These calculated values have been blurred a little, so none is exact

approximate hybrid DFT (HSE06) gives Mg on Zn's site next to interstitial O in InGaZnO4 (space group P2/m) (an ordered alloy) a (-2/0) CTL below the CBM of 0.54 eV.
approximate hybrid DFT (HSE06) predicts that a complex of a Li-for-Mg substitution and a vacancy on the Mg sublattice in rocksalt magnesium monoxide has a (-2/-1) CTL below the CBM of 5.02 eV.
approximate hybrid DFT (HSE06) gives W on Hf's site next to a vacancy of O in monoclinic HfO2 (space group P21/c) a (+2/+3) CTL below the CBM of 2.17 eV.
approximate hybrid DFT (HSE06) gives a substitutional S atom in diamond cubic elemental silicon a (+1/+2) CTL below the CBM of 0.62 eV.
approximate hybrid DFT (HSE06) predicts that Fe on Ga's site next to S on O's site in beta-Ga2O3 (space group C2/m) has a (-1/0) CTL below the CBM of 0.38 eV.